According to ML-r2SCAN+U, Ca₃Mg₂FeS₆O₁₈ (P-1) has a vibrational free energy at 1000 K of -190 meV per atom.